Surrogate-model predictions

4H-SiC in P63mc, nearest-neighbor pair of interstitial Si and a missing C atom; estimated HSE06; binding energy (positive if they attract) (v_C(0) + Si_i(+1) → v_C–Si_i(+1)) 5.14 eV
wurtzite GaN in P63mc, complex of sodium replacing a gallium atom and a nitrogen vacancy; surrogate HSE06 (remark: shallow levels aren't counted); charge transition level (+1/-1) below the conduction band minimum 1.89 eV